{"formula": "Fm-3m Ca(110) on Pmc21 ScAlN2(100) [wurtzite (11-20)]", "xc": "ML-r²SCAN+rVV10", "remark": "this method failed a lab check", "work of separation [J/m²]": 1.52}
{"formula": "R-3 ZnPtF6(01-12) on I41/a CaZnF4(001)", "xc": "ML-r²SCAN+rVV10", "remark": "this method failed a lab check", "work of separation [J/m²]": 0.85}
{"formula": "Pca21 CoAsS(010) on F-43m ZnS(100), fit 2", "xc": "ML-r²SCAN+rVV10", "remark": "this method failed a lab check", "work of separation [J/m²]": 0.89}
{"formula": "film of C15 PrPt2 (111) on monoclinic MnPS3 (001)", "xc": "ML-r²SCAN+rVV10", "remark": "this method failed a lab check", "work of separation [J/m²]": 1.80}
{"formula": "film of orthorhombic BaPd (010) on trigonal Ge2Sb2Te5 (0001)", "xc": "ML-r²SCAN+rVV10", "remark": "this method failed a lab check", "work of separation [J/m²]": 0.84}
{"formula": "Fm-3m PaN(111) on I4/mmm Ba2ZrS4(001)", "xc": "ML-r²SCAN+rVV10", "remark": "this method failed a lab check", "work of separation [J/m²]": 1.56}
{"formula": "film of orthorhombic Pd3Te2 (010) on orthorhombic Sr2PdO3 (001)", "xc": "ML-r²SCAN+rVV10", "remark": "this method failed a lab check", "work of separation [J/m²]": 0.94}
{"formula": "film of hexagonal BaAg5 (11-21) on α-Al (100), lattice match 2", "xc": "ML-r²SCAN+rVV10", "remark": "this method failed a lab check", "work of separation [J/m²]": 1.75}
{"formula": "Ia-3 Lu2O3(110) on Pa-3 MgTe2(100)", "xc": "ML-r²SCAN+rVV10", "remark": "this method failed a lab check", "work of separation [J/m²]": 0.74}
{"formula": "P6/mmm YSi2(10-10) on Pnma YCuS2(100), fit 2", "xc": "ML-r²SCAN+rVV10", "remark": "this method failed a lab check", "work of separation [J/m²]": 0.70}
{"formula": "Fm-3m Ni(100) on I-42m NiSi3P4(100)", "xc": "ML-r²SCAN+rVV10", "remark": "this method failed a lab check", "work of separation [J/m²]": 3.45}
{"formula": "film of tetragonal Sn (110) on cubic CeO2 (111)", "xc": "ML-r²SCAN+rVV10", "remark": "this method failed a lab check", "work of separation [J/m²]": 0.87}